{"formula": "β-In0.25Ga1.75O3/β-In0.5Ga1.5O3 on β-Al1.5In0.5O3(−201)", "xc": "an ML model of a dielectric-dependent hybrid with spin–orbit coupling", "remark": "this method failed a lab check", "valence band step from β-In0.5Ga1.5O3 to β-In0.25Ga1.75O3 [eV]": -0.21}
{"formula": "NaTaO3/Ba0.5Ca0.5Hf0.5Ti0.5O3 heterojunction on a (001) K0.5Na0.5TaO3 substrate", "xc": "an ML model of a dielectric-dependent hybrid with spin–orbit coupling", "remark": "this method failed a lab check", "valence band step from Ba0.5Ca0.5Hf0.5Ti0.5O3 to NaTaO3 [eV]": -0.04}
{"formula": "YxBi1−xInO3 (x = 0.5)/BiAlO3 heterojunction on a (001) K0.5Na0.5Ta0.5Nb0.5O3 substrate", "xc": "an ML model of a dielectric-dependent hybrid with spin–orbit coupling", "remark": "this method failed a lab check", "valence band step from BiAlO3 to Y0.5Bi0.5InO3 [eV]": 0.37}
{"formula": "PbHfO3/YScxIn1−xO3 (x = 0.75) heterojunction on a (001) BaSnO3 substrate", "xc": "an ML model of a dielectric-dependent hybrid with spin–orbit coupling", "remark": "this method failed a lab check", "valence band step from YSc0.75In0.25O3 to PbHfO3 [eV]": 0.72}